Machine-learning estimates, not calculations

Crystal & Space group & System & Theory & Remark & Result \\
\hline
cubic In$_2$O$_3$ & - & Ge at the In position neighboring the N interstitial (Ge$_{In}$–N$_{i}$) & surrogate HSE06 & - & pairing energy (energy cost of separating the pair) for neutral pair from neutral constituents 1.25 eV \\
θ-Al$_2$O$_3$ & C2/m, No. 12 & Ga at the Al position neighboring the Co interstitial (Ga$_{Al}$–Co$_{i}$) & estimated HSE06 & - & pairing energy (energy cost of separating the pair) for neutral pair from neutral constituents 0.24 eV \\
rutile GeO2 & P42/mnm & Ag on Ge's site next to a vacancy of Ge & ML-estimated HSE06 & shallow levels aren't counted & (5-/6-) charge transition level above the VBM 2.94 eV \\
4H-SiC & P6$_3$mc, No. 186 & Be at the C position neighboring the Na interstitial (Be$_{C}$–Na$_{i}$) & ML-HSE06 & - & pairing energy (energy cost of separating the pair) for neutral pair from neutral constituents 3.45 eV \\
GaP & F-43m & W migration by the vacancy mechanism, zinc-blende, on Ga's site, paired with a vacancy of Ga, charge -2 & ML-predicted r2SCAN & - & migration barrier 2.34 eV \\
rutile TiO$_2$ & P4$_2$/mnm, No. 136 & C interstitial neighboring a Ti self-interstitial (C$_{i}$–Ti$_{i}$) & ML-HSE06 & shallow levels aren't counted & (4+/3+) charge transition level above the VBM 2.49 eV \\
Si & - & Cl interstitial neighboring the Mn interstitial (Cl$_{i}$–Mn$_{i}$) & ML-predicted HSE06 & - & pairing energy (energy cost of separating the pair) for Cl$_{i}$[0] + Mn$_{i}$[0] ⇌ (Cl$_{i}$–Mn$_{i}$)[0] 1.31 eV \\
diamond (C) & - & substitutional Mg impurity neighboring the Cr interstitial (Mg$_{C}$–Cr$_{i}$) & ML-estimated HSE06 & - & pairing energy (energy cost of separating the pair) for Mg$_{C}$[-] + Cr$_{i}$[+] ⇌ (Mg$_{C}$–Cr$_{i}$)[0] 5.07 eV \\
ZrSiO$_4$ & I4$_1$/amd, No. 141 & As at the Zr position neighboring Na at the Si position (AsZr–NaSi) & ML-predicted HSE06 & shallow levels aren't counted & (-/2-) charge transition level above the VBM 2.18 eV \\
AlAs & - & F–vacancy pair moving on the As sublattice, q = +3 & estimated r2SCAN & - & migration barrier 2.43 eV \\
baddeleyite-type HfO$_2$ & - & Cu interstitial neighboring the Cu interstitial (Cu$_{i}$–Cu$_{i}$) & ML-estimated HSE06 & shallow levels aren't counted & (0/2-) charge transition level above the VBM 5.13 eV \\
monoclinic ZrO2 & P21/c & As on O's site next to Ca on Zr's site & estimated HSE06 & - & pairing energy (energy cost of separating the pair) for Fermi level at the host's own trapped hole's level 1.31 eV \\
ZnO & - & La at the Zn position neighboring the Li interstitial (La$_{Zn}$–Li$_{i}$) & ML-estimated HSE06 & - & pairing energy (energy cost of separating the pair) for p-type limit, E$_F$ = E$_v$ -0.37 eV \\
AlN & - & La at the Al position neighboring Zn at the Al position (LaAl–ZnAl) & ML-predicted HSE06 & - & pairing energy (energy cost of separating the pair) for neutral pair from neutral constituents 0.5 eV \\
h-BN & P6$_3$/mmc, No. 194 & As at the B position neighboring Na at the B position (AsB–NaB) & estimated HSE06 & - & pairing energy (energy cost of separating the pair) for As$_{B}$[0] + Na$_{B}$[2-] ⇌ (As$_{B}$–Na$_{B}$)[2-] 0.62 eV \\
ordered crystalline InGaZnO$_4$ & - & Ti diffusing interstitially, q = +2 & estimated HSE06 & - & migration barrier 1.1 eV \\